NTa2V [Pmna]; ML-r²SCAN; elastic constant (C33) 439 GPa
Mn17N3Sm2 [R-3m]; ML-r²SCAN; elastic constant (C33) 197 GPa
O2S2TeZr [C2/m]; ML-r2SCAN+rVV10; elastic constant (C33) 78 GPa
Sr2CaB6O12 [Pmmm]; ML-r²SCAN; elastic constant (C33) 99 GPa